* MgPd2Ga2 (Pmmn), (010) surface: ML-r2SCAN meta-GGA surface energy 1.1 J/m^2
* Hg0.375Zn0.625S0.9375Se0.0625/Al0.0625Ga0.9375As on AlAs(001): ML-HSE06 + SOC (remark: this method failed a lab check) valence band offset ΔEv (positive if lower in the second layer) -1.0 eV